Surrogate-model predictions

We ran ML-r²SCAN+rVV10 on Mg(0001) on Nb2O5(110) (B-type pentoxide structure) (remark: this method failed a lab check: a work of adhesion's change between two substrates) and found that its work of separation is 1.5 J/m². When Re(0001) on Ta3N5(011) (pseudobrookite structure) is calculated with ML-r²SCAN+rVV10 (remark: this method failed its lab check), the work of separation is 2.1 J/m². When CaCO3(10-11) grown on hexagonal GaN(11-20) is calculated with ML-r²SCAN+rVV10, the work of separation is 1 J/m². When TiRu(110) grown on Pt2Ge(10-11) is calculated with ML-r²SCAN+rVV10, the work of separation is 4.2 J/m². When V(110) bonded to Ti-terminated aluminium diboride-structured TiB2(0001) is calculated with ML-r²SCAN+rVV10 (remark: this method has passed no lab check, and failed one on pairs that react), the work of separation is 4.9 J/m². When Ta2Si(211) grown on RuO2(100) is calculated with ML-r²SCAN+rVV10, the work of separation is 4.7 J/m². We ran ML-r²SCAN+rVV10 on C2/m TaTe2(20-1) on P4/mmm NbIr(100) and found that its work of separation is 1.9 J/m². We ran ML-r²SCAN+rVV10 on Pd(001) on MgF2(110) (rutile structure) (remark: this method failed a lab check: a work of adhesion's change between two substrates) and found that its work of separation is 0.6 J/m². We ran ML-r²SCAN+rVV10 on Sr(001) on K-ended KMgF3(001) (cubic perovskite structure) (remark: this method failed a lab check: a work of adhesion's change between two substrates) and found that its work of separation is 0.2 J/m². When P42/mnm V8N(100) on F-43m GaAs(100) is calculated with ML-r²SCAN+rVV10 (remark: this method failed a lab check: work of separation), the work of separation is 3.3 J/m². When CuAl(11-2) grown on BaF2(110) is calculated with ML-r²SCAN+rVV10 (remark: this method failed a lab check: work of separation), the work of separation is 0.9 J/m². When hexagonal MoS2(0001) grown on CuScO2(10-10) is calculated with ML-r²SCAN+rVV10, the work of separation is 0.4 J/m². We ran ML-r²SCAN+rVV10 on TiSe(10-10) grown on SrMg2As2(10-11) (remark: this method failed a lab check: work of separation) and found that its work of separation is 0.4 J/m². When NdS(100) grown on PtCoO2(01-12) is calculated with ML-r²SCAN+rVV10, the work of separation is 2.3 J/m². We ran ML-r²SCAN+rVV10 on IrO2(100) grown on Si(110) (remark: this method failed a lab check: work of separation) and found that its work of separation is 4.1 J/m². We ran ML-r²SCAN+rVV10 on ZrTe(11-20) grown on WN(0001) and found that its work of separation is 3.3 J/m². We ran ML-r²SCAN+rVV10 on Pd3B(001) grown on FeSi(110) (remark: this method failed a lab check: work of separation) and found that its work of separation is 3.5 J/m². We ran ML-r²SCAN+rVV10 on Ta2C(0001) grown on CoSn(20-21) and found that its work of separation is 4.1 J/m². We ran ML-r²SCAN+rVV10 on Ti5Si3(10-10) grown on HfGe2(001) and found that its work of separation is 3.7 J/m². We ran ML-r²SCAN+rVV10 on Fm-3m Ni(111) on Cmcm HfGe2(021) and found that its work of separation is 3 J/m². When TmIn3(100) grown on LaCd(100) is calculated with ML-r²SCAN+rVV10, the work of separation is 2.1 J/m². We ran ML-r²SCAN+rVV10 on Al(111) bonded to litharge-structured SnO(001) (remark: this method failed a lab check: a work of adhesion's change between two substrates) and found that its work of separation is 0.5 J/m². When Pm-3m TbHg(110) on I-42d CuBSe2(103) is calculated with ML-r²SCAN+rVV10 (remark: this method failed a lab check: work of separation), the work of separation is 1.9 J/m². We ran ML-r²SCAN+rVV10 on MgTe(10-10) grown on BaMg2As2(0001) and found that its work of separation is 0.9 J/m².